Machine-learning estimates, not calculations

estimated HSE06 predicts that Ag on Hf's site next to Nb on Hf's site in monoclinic HfO2 [P21/c] has a binding energy E$_{b}$ for Ag$_\text{Hf}$′′′ + Nb$_\text{Hf}$′ → (Ag$_\text{Hf}$-Nb$_\text{Hf}$)′′′′ (> 0 is attractive) of -0.5 eV.
surrogate HSE06 predicts that Zn on Ge's site next to interstitial Li in diamond-cubic Ge [Fd-3m] has a binding energy E$_{b}$ for Zn$_\text{Ge}$′′ + Li$_\text{i}^{•}$ → (Zn$_\text{Ge}$-Li$_\text{i}$)′ (> 0 is attractive) of 0.71 eV.
ML-HSE06 predicts that Ga on Al's site next to I on O's site in alpha-Al2O3 [R-3c] has a binding energy E$_{b}$ for Fermi level at the conduction band minimum (> 0 is attractive) of 0.83 eV.
ML-HSE06 predicts that a potassium–vacancy defect pair (K$_\text{i}$–V$_\text{Ge}$) in zinc-blende Si$_{0.5}$Ge$_{0.5}$ (an ordered alloy) has a binding energy E$_{b}$ for V$_\text{Ge}$′′′ + K$_\text{i}^{•}$ → (V$_\text{Ge}$-K$_\text{i}$)′′ (> 0 is attractive) of 1.83 eV.
ML-HSE06 predicts that In on Si's site next to Zn on Si's site in diamond cubic Si [Fd-3m] has a binding energy E$_{b}$ for In$_\text{Si}^{×}$ + Zn$_\text{Si}^{•}$ → (In$_\text{Si}$-Zn$_\text{Si}$)$^{•}$ (> 0 is attractive) of 1.47 eV.
ML-estimated HSE06 predicts that a tin–indium defect pair (SnB–InB) in cubic boron arsenide [F-43m, No. 216] has a binding energy E$_{b}$ for neutral defects (> 0 is attractive) of -0.36 eV.
estimated HSE06 gives Ca on Mo's site next to Re on Mo's site in 2H-MoS2 [P63/mmc] a binding energy E$_{b}$ for Ca$_\text{Mo}$′ + Re$_\text{Mo}^{•}$ → (Ca$_\text{Mo}$-Re$_\text{Mo}$)$^{×}$ (> 0 is attractive) of 0.71 eV.
ML-estimated HSE06 gives Hf on Sc's site next to interstitial C in cubic Sc2O3 [Ia-3] a binding energy E$_{b}$ for Hf$_\text{Sc}^{×}$ + C$_\text{i}$′′ → (Hf$_\text{Sc}$-C$_\text{i}$)′′ (> 0 is attractive) of 0.85 eV.